Estimates for ideal, clean interfaces

[surrogate r²SCAN+rVV10] Fm3̄m cobalt disilicide (111)/C2/m aluminum niobate (201̄) junction (remark: this method failed a lab check: work of separation): work of separation = 0.69 J/m²
[surrogate r²SCAN+rVV10] Im3̄m molybdenum(110)/I4₁md tantalum arsenide (001) junction: work of separation = 5.05 J/m²
[surrogate r²SCAN+rVV10] P6/mmm YCo₅(0001)/P3₁21 germanium dioxide (101̄0) junction (remark: this method failed a lab check: work of separation): work of separation = 3.29 J/m²
[surrogate r²SCAN+rVV10] Ir(001) on Nb-ended Nb2AlC(0001) (211 MAX structure) (remark: this method has passed no lab check, and failed one on pairs that react): work of separation = 7.04 J/m²
[surrogate r²SCAN+rVV10] Pmmn Cu3Al(001) on P63/mmc Hf(10-11): work of separation = 3.6 J/m²
[surrogate r²SCAN+rVV10] Pnma lead bromide (001)/Fm3̄m potassium hexafluorosilicate (111) junction: work of separation = 0.18 J/m²
[surrogate r²SCAN+rVV10] P6₂22 niobium disilicide (101̄1)/Cmc2₁ disilicon dinitride oxide (110) junction (remark: this method failed a lab check: work of separation): work of separation = 1.87 J/m²
[surrogate r²SCAN+rVV10] Fm3̄m silver(111)/Pm3̄m TaIr₃(111) junction: work of separation = 3.35 J/m²
[surrogate r²SCAN+rVV10] Fm3̄m titanium nitride (100)/Fm3̄m protactinium nitride (111) junction: work of separation = 2.83 J/m²
[surrogate r²SCAN+rVV10] Immm Na₂PtO₂(011)/Cmc2₁ disilicon dinitride oxide (110) junction: work of separation = 1.78 J/m²
[surrogate r²SCAN+rVV10] R-3m Y2C(0001) on P21/c Pd7Se2(100): work of separation = 3.36 J/m²
[surrogate r²SCAN+rVV10] Pm3̄n trivanadium silicide (100)/I4₁md tantalum phosphide (103) junction: work of separation = 3.38 J/m²
[surrogate r²SCAN+rVV10] Pm-3n V3Si(110) on P63mc BeO(11-20) (remark: this method failed a lab check: work of separation): work of separation = 1.84 J/m²
[surrogate r²SCAN+rVV10] P4/mmm NbRu(101) on I-42d CuPN2(101) (remark: this method failed a lab check: work of separation): work of separation = 3.49 J/m²
[surrogate r²SCAN+rVV10] R3̄m RbErS₂(0001)/P3̄m1 BaMg₂Sb₂(0001) junction: work of separation = 0.21 J/m²
[surrogate r²SCAN+rVV10] Pnma BaCu2Se2(001) on P21/m PbTi3O7(001): work of separation = 0.8 J/m²
[surrogate r²SCAN+rVV10] I4̄3d bismuth orthosilicate (110)/P2₁/m zirconium trisulfide (001) junction: work of separation = 0.23 J/m²
[surrogate r²SCAN+rVV10] Fm3̄m palladium(111)/Pm3̄m ScPt₃(111) junction: work of separation = 4.18 J/m²
[surrogate r²SCAN+rVV10] P4/mmm titanium aluminide (101)/P4/mmm BaNb₄O₆(001) junction: work of separation = 1.9 J/m²
[surrogate r²SCAN+rVV10] Pm3̄m CsHgF₃(100)/P4₂/mnm tin dioxide (100) junction: work of separation = 1.18 J/m²
[surrogate r²SCAN+rVV10] I4/mcm copper dialuminide (101)/Fm3̄m lanthanum(110) junction: work of separation = 2.51 J/m²
[surrogate r²SCAN+rVV10] I4/mmm CsAuCl₃(001)/F4̄3m boron nitride (100) junction: work of separation = 0.32 J/m²
[surrogate r²SCAN+rVV10] P4₂/mbc selenium dioxide (100)/Pnma lanthanum borate (100) junction: work of separation = 0.92 J/m²
[surrogate r²SCAN+rVV10] I4₁/amd dimolybdenum nitride (001)/Fm3̄m copper(110) junction: work of separation = 2.92 J/m²
[surrogate r²SCAN+rVV10] Pnma cesium sulfide (100)/P2/c yttrium tantalate (001) junction: work of separation = 0.4 J/m²
[surrogate r²SCAN+rVV10] Pnma Ba3GeO(010) on Pmc21 AlGaN2(100) [wurtzite (11-20)]: work of separation = 1.26 J/m²
[surrogate r²SCAN+rVV10] Cmc21 Rb2S3(010) on Pnma NaMgF3(101): work of separation = 0.67 J/m²
[surrogate r²SCAN+rVV10] P4₁32 Mo₃Al₂C(110)/R3̄m Pt₃Te₄(0001) junction: work of separation = 1.59 J/m²
[surrogate r²SCAN+rVV10] C2/m indium disilicate (110)/Fdd2 palladium tetrafluoride (010) junction: work of separation = 1.34 J/m²
[surrogate r²SCAN+rVV10] P6₃/mmc AuSn(101̄0)/Fm3̄m thorium(111) junction: work of separation = 2.43 J/m²
[surrogate r²SCAN+rVV10] Fm3̄m lead(100)/P4₂/mnm magnesium antimonate (001) junction (remark: this method failed a lab check: work of separation): work of separation = 1.55 J/m²
[surrogate r²SCAN+rVV10] P6/mmm NbAu2(10-11) on Fm-3m Au(110): work of separation = 2.7 J/m²